* MgAl2Ni2Pt3Au3 (space group Cmmm): ML-r²SCAN solar absorptivity of the opaque material 34.5 %